Properties predicted by machine learning (not simulated directly):

Compound	Space group	Case	Theory	Remark	Trap level Et − Ev (−/0) [eV]
CdCN₂	#166	Ag_Cd	ML-DD-RSH-CAM	further charges may be stable	1.33
CuAlO₂	#166	Mn_Cu	ML-r2SCAN with HSE06 band edges	further charges may be stable	3.23
BaWTeO₅F₂	#14	O_F	ML-DD-RSH-CAM	further charges may be stable	2.28
As₂S₃	#14	Cl_S	ML-r2SCAN+rVV10 with HSE06 band edges	further charges may be stable	2.08
Ca5Ga2As6	Pbam	Si on As's site	ML-DFT-HSE06	further charges may be stable	0.39
Na₄WO₅	#2	Va_Na	ML-r2SCAN with HSE06 band edges	further charges may be stable	1.48
ZnTa₂O₆	#136	W_Ta	ML-r2SCAN with HSE06 band edges	further charges may be stable	3.67
BS	#166	N_S	ML-DFT-HSE06	further charges may be stable	0.68